Within ML-r²SCAN, a (331)-oriented surface of cubic Te<sub>2</sub>Ge in Fm-3m, No. 225 is found to have an electron work function of 4.81 eV.